Surrogate-model predictions

ML-predicted HSE06 run on diamond cubic Si [Fd-3m], complex of a C interstitial and a Na_i interstitial finished: binding energy (attraction positive) for C_i(-1) + Na_i(+1) + e⁻ → C_i–Na_i(-1) = 1.12 eV
ML-estimated HSE06 run on monoclinic ZrO2, B_Zr-W_Zr complex finished: binding energy associated with B_Zr(0) + W_Zr(+2) → B_Zr–W_Zr(+2) = 0.59 eV
ML-estimated HSE06 run on bixbyite Sc2O3, vacant Sc site next to the Hf-on-Sc substitution finished: binding energy when E_F lies at mid-gap = 0.98 eV
surrogate HSE06 run on MgO [Fm-3m], Hf in place of one Mg atom paired with an In atom occupying a Mg site (remark: shallow levels aren't counted) finished: thermodynamic charge transition level (+2/+1) from the valence band = 5.11 eV
ML-HSE06 run on zinc-blende GaAs, Si_As substitutional defect and the K_i defect side by side finished: binding energy (positive if they attract) (Fermi level at the valence band's top) = 0.39 eV
ML-estimated HSE06 run on α-Al2O3, complex of chlorine substituting for oxygen and tellurium on the oxygen site finished: energy gain upon Cl_O(+1) + Te_O(0) → Cl_O–Te_O(+1) = 0.53 eV
ML-estimated HSE06 run on HfZrO4 [Pc], 1NN complex of an interstitial N atom with a single I atom replacing O, an ordered alloy finished: pair binding energy at total charge +4 = -0.07 eV
ML-estimated HSE06 run on zinc-blende GaP [F-43m], Sr_Ga-Ti_Ga pair (remark: shallow levels aren't counted) finished: 0/-1 level, VBM-referenced = 1.44 eV
surrogate HSE06 run on zinc-blende ZnTe, +2 state of He on interstitial sites finished: long-range migration barrier = 0.78 eV
ML-predicted HSE06 run on 4H-SiC [P63mc], P at a C site next to substitutional Sb on the Si sublattice finished: energy lowering upon pairing, P_C(+1) + Sb_Si(+1) → P_C–Sb_Si(+2) = -0.74 eV
estimated HSE06 run on zinc-blende CdTe [F-43m], W on Cd's site next to interstitial Na finished: energy lowering upon pairing, W_Cd(+2) + Na_i(+1) → W_Cd–Na_i(+3) = -0.55 eV
surrogate HSE06 run on β-Ga2O3, nearest-neighbour pair of C at a site normally held by O and the V_Ga defect finished: binding energy (positive if they attract) (between neutral defects) = 5.95 eV